Estimates from a network trained on simulations (not first-principles results):

We ran ML-r2SCAN meta-GGA on the a-Al2O3/Ni3W interface (remark: a learned potential made the glass; this method failed a lab check) and found that its effective workfunction Φ_eff is 4.34 eV.
When the a-HfSiO4/Ta3Pd interface is calculated with ML-r2SCAN meta-GGA (remark: a learned potential made the glass; this method failed a lab check), the effective workfunction Φ_eff is 4.22 eV.
We ran ML-r2SCAN meta-GGA on the a-HfO2/Ni3Cd interface (remark: a learned potential made the glass; this method failed a lab check) and found that its effective workfunction Φ_eff is 3.99 eV.
When the a-HfO2/Be3Sb interface is calculated with ML-r2SCAN meta-GGA (remark: a learned potential made the glass; this method failed a lab check), the effective workfunction Φ_eff is 3.43 eV.
When PdSc on amorphous SiO2 is calculated with ML-r2SCAN meta-GGA (remark: a learned potential made the glass; this method failed a lab check), the effective workfunction Φ_eff is 3.46 eV.
When the a-HfSiO4/crystalline CrN interface is calculated with ML-r2SCAN meta-GGA (remark: a learned potential made the glass; this method failed a lab check), the effective workfunction Φ_eff is 4.35 eV.
We ran ML-r2SCAN meta-GGA on the a-ZrO2/Pb3V interface (remark: a learned potential made the glass; this method failed a lab check) and found that its effective workfunction Φ_eff is 4.10 eV.
We ran ML-r2SCAN meta-GGA on the a-Al2O3/crystalline Sr interface, with 2 O/nm² at the interface (remark: a learned potential made the glass; this method failed a lab check) and found that its effective workfunction Φ_eff is 3.15 eV.
When Hf3Si on amorphous HfO2 is calculated with ML-r2SCAN meta-GGA (remark: a learned potential made the glass; this method failed a lab check), the effective workfunction Φ_eff is 3.50 eV.
When crystalline Hf3AlC4 on amorphous HfO2 with 4.5 O/nm² between them is calculated with ML-r2SCAN meta-GGA (remark: a learned potential made the glass; this method failed a lab check), the effective workfunction Φ_eff is 3.55 eV.
When the a-Al2O3/crystalline AuMo interface, with 4.5 O/nm² at the interface is calculated with ML-r2SCAN meta-GGA (remark: a learned potential made the glass; this method failed a lab check), the effective workfunction Φ_eff is 5.32 eV.
When the a-HfSiO4/crystalline AlMo interface, with 2 O/nm² at the interface is calculated with ML-r2SCAN meta-GGA (remark: a learned potential made the glass; this method failed a lab check), the effective workfunction Φ_eff is 4.24 eV.
We ran ML-r2SCAN meta-GGA on the a-HfSiO4/Ti3Ir interface (remark: a learned potential made the glass; this method failed a lab check) and found that its effective workfunction Φ_eff is 3.94 eV.
We ran ML-r2SCAN meta-GGA on the a-ZrO2/crystalline Pt3HfN4 interface, with 4.5 O/nm² at the interface (remark: a learned potential made the glass; this method failed a lab check) and found that its effective workfunction Φ_eff is 4.84 eV.
We ran ML-r2SCAN meta-GGA on the a-HfO2/NbTa interface, with 4.5 O/nm² at the interface (remark: a learned potential made the glass; this method failed a lab check) and found that its effective workfunction Φ_eff is 3.96 eV.
When ScTi on amorphous Al2O3 is calculated with ML-r2SCAN meta-GGA (remark: a learned potential made the glass; this method failed a lab check), the effective workfunction Φ_eff is 3.46 eV.